Machine-learning estimates, not calculations

tetragonal SrTiO3 in I4/mcm, Te on O's site next to interstitial F by surrogate HSE06 (remark: shallow levels aren't counted) -> transition level below conduction band (+5/+3) 2.57 eV
hexagonal La2O3, Lu-Sc pair (Lu(La)–Sc(La)) by ML-estimated HSE06 (remark: shallow levels aren't counted) -> transition level below conduction band (0/-1) 0.27 eV
InGaZnO4 in P2/m, Fe on Zn's site next to Na on Ga's site, an ordered alloy by ML-estimated HSE06 (remark: shallow levels aren't counted) -> transition level below conduction band (0/-1) 2.08 eV
hafnon (HfSiO4), P-Zr pair (P(Si)–Zr(Si)) by surrogate HSE06 (remark: shallow levels aren't counted) -> transition level below conduction band (+1/-1) 1.72 eV
4H-SiC in P63mc, Ge on Si's site next to O on Si's site by ML-estimated HSE06 (remark: shallow levels aren't counted) -> transition level below conduction band (+1/0) 1.98 eV
aluminum nitride AlN, Fe-Mn pair (Fe(Al)–Mn(Al)) by estimated HSE06 (remark: shallow levels aren't counted) -> transition level below conduction band (+1/0) 4.29 eV
gallium nitride GaN, P-Sc pair (P(Ga)–Sc(Ga)) by ML-HSE06 (remark: shallow levels aren't counted) -> transition level below conduction band (+2/0) 0.3 eV
beta-Si3N4 in P63/m, C-Mn pair (C(N)–Mn(Si)) by surrogate HSE06 (remark: shallow levels aren't counted) -> transition level below conduction band (0/-1) 3.13 eV
diamond cubic Si in Fd-3m, Al on Si's site next to Ru on Si's site by estimated HSE06 (remark: shallow levels aren't counted) -> transition level below conduction band (+1/0) 0.24 eV
gallium phosphide GaP, N-Re pair (N(P)–Re(Ga)) by estimated HSE06 (remark: shallow levels aren't counted) -> transition level below conduction band (+1/0) 1.42 eV
2H-WSe2 in P63/mmc, Fe-vacancy pair (Fe(W)–V(Se)) by estimated HSE06 (remark: shallow levels aren't counted) -> transition level below conduction band (0/-1) 0.5 eV
HfZrO4 in Pc, Fe on Zr's site next to Lu on Zr's site, an ordered alloy by estimated HSE06 (remark: shallow levels aren't counted) -> transition level below conduction band (-2/-3) 2.16 eV
2H-WS2 in P63/mmc, Br on S's site next to a vacancy of W by surrogate HSE06 (remark: shallow levels aren't counted) -> transition level below conduction band (0/-1) 1.18 eV
ferroelectric orthorhombic HfO2, Cu-Zr pair (Cu(Hf)–Zr(Hf)) by ML-HSE06 (remark: shallow levels aren't counted) -> transition level below conduction band (-2/-3) 3.22 eV
indium phosphide InP, As-W pair (As(In)–W(In)) by ML-predicted HSE06 (remark: shallow levels aren't counted) -> transition level below conduction band (+1/0) 0.07 eV
c-BAs, vacancy-N pair (V(B)–N(i)) by surrogate HSE06 (remark: shallow levels aren't counted) -> transition level below conduction band (0/-1) 1 eV
alpha-CaF2, Mg-O pair (Mg(Ca)–O(i)) by ML-estimated HSE06 (remark: shallow levels aren't counted) -> transition level below conduction band (0/-1) 5.29 eV
zinc-blende GaSb in F-43m, vacancy of Sb next to interstitial Cl by estimated HSE06 (remark: shallow levels aren't counted) -> transition level below conduction band (-1/-2) 0.05 eV
β-Ga2O3, Fe-Na pair (Fe(Ga)–Na(i)) by surrogate HSE06 (remark: shallow levels aren't counted) -> transition level below conduction band (+2/+1) 3.85 eV
anatase TiO2 in I41/amd, La on Ti's site next to P on O's site by ML-predicted HSE06 (remark: shallow levels aren't counted) -> transition level below conduction band (0/-2) 0.79 eV
zinc oxide ZnO, In-F pair (In(Zn)–F(i)) by ML-predicted HSE06 (remark: shallow levels aren't counted) -> transition level below conduction band (+1/0) 2.51 eV
zinc blende SiGe, H-Na pair (H(i)–Na(i)), an ordered alloy by ML-HSE06 (remark: shallow levels aren't counted) -> transition level below conduction band (+2/0) 1.07 eV
rutile GeO2 in P42/mnm, N-Ta pair (N(O)–Ta(Ge)) by surrogate HSE06 (remark: shallow levels aren't counted) -> transition level below conduction band (+6/+1) 3.59 eV
θ-Al2O3 in C2/m, Ba-C pair (Ba(Al)–C(i)) by ML-HSE06 (remark: shallow levels aren't counted) -> transition level below conduction band (-1/-2) 1.13 eV